README: all listed values are machine-learned estimates of what the stated method would give and should not be cited as calculations or measurements. Some random noise has been added.

For the TiN/Si(110) interface with Ge on the Si sublattice (remark: an idealized interface), ML-r²SCAN gives the bulk-to-interface transfer energy (dopant energy at the best interface site minus that in the semiconductor) as about -0.5 eV.
The ML-r²SCAN value of the relaxed adhesion energy (work per area to split the interface, minimized over which surface keeps the impurity) for Ni(111) bonded to α-silicon nitride-type Si3N4(0001) with 1.3e15 F atoms per square centimetre in between (remark: not checked against measurements) is 1.35 J/m2.
In the case of a Sb–La defect pair (SbAs–LaAl) in zinc-blende aluminium arsenide (F4̄3m, no. 216), the binding energy Eb (neutral pair from neutral constituents, positive = bound) from ML-HSE is about 0.45 eV.
In the ML-r²SCAN description of a single Na interstitial at the interface of SiGe(110) with an overlayer of PtSi (remark: an idealized interface), the interfacial segregation energy (energy at the preferred interface site, taking the semiconductor interior as zero) is -1.7 eV.
Within ML-HSE, the interstitial trapping energy for one Mn atom in an interstitial position bound to the dopant-decorated vacancy B4V in diamond-cubic Ge (Fd-3m) (remark: all defects neutral) comes to about 3.6 eV.
For the Fe(110)/Al-terminated LiAlO2(101) interface with N at a dose of 3.6e14 cm^-2 (remark: not checked against measurements), the relaxed separation work (lower of the values for leaving the impurity on the film or on the substrate) expected from ML-r²SCAN is 1.37 J/m2.
For reference, the ML-HSE binding energy of the complex for neutral defects (positive if bound) for an oxygen–magnesium defect pair (O_Ge–Mg_Si) in zincblende Si0.5Ge0.5 (chemically ordered alloy) is 2.8 eV.
At the ML-HSE level, the total association energy (energy released when the vacancy and all dopants come together, all species neutral) for the ZnGa2V complex in diamond cubic Si (Fd-3m) is 4.4 eV.
For the Al3Sc(111)-on-NbB(010) interface carrying 3.2 atoms/nm² of F (remark: this method has passed no lab check, and failed one on pairs that react), the work of separation after relaxation at the ML-r2SCAN+rVV10 level of theory is about 2.9 J/m2.
The ML-HSE result for the total binding energy of the vacancy-dopant cluster SeGa2V in diamond-cubic Ge (remark: all defects neutral) is 3.4 eV.
In ML-HSE, the complex binding energy for neutral defects (positive means attraction) associated with the Cd_Si–Cr_i pair in alpha-quartz SiO2 (P3_221, #154) is about 8.53 eV.
